Calculated results with some random noise added

Task: estimate the approximate HSE06 result for the 1NN complex of the In_Hf substitutional defect with Si substituting for Hf in monoclinic HfO2.
Answer: binding energy of the pair in charge state 0 0.61 eV